# Values estimated by a neural network for possibly hypothetical materials (not first-principles results)

ML-HSE06 with spin-orbit coupling where it matters, averaged at 300 K, over all directions predicts that Ba₂ZnP₂ (Ibam) has a mean hole mass in HSE06 of 0.6 mₑ.